Calculated results with some random noise added

monoclinic hafnium oxide in P21/c, monoclinic, C at the O position adjacent to W at the Hf position
functional: approximate HSE06
remark: C_O–W_Hf can rearrange into a lower defect
trap level Et − Ev (2−/3−): 5.54 eV

wurtzite gallium nitride in P63mc, hexagonal, Li at the Ga position adjacent to Mg at the Ga position
functional: approximate HSE06
remark: the host may rearrange around Li_Ga–Mg_Ga(+1); the host may rearrange around Li_Ga–Mg_Ga(0)
trap level Et − Ev (+/0): -0.05 eV

α-Al2O3 in R-3c, N on O's site next to interstitial Cu
functional: approximate HSE06
trap level Et − Ev (+/0): 3.88 eV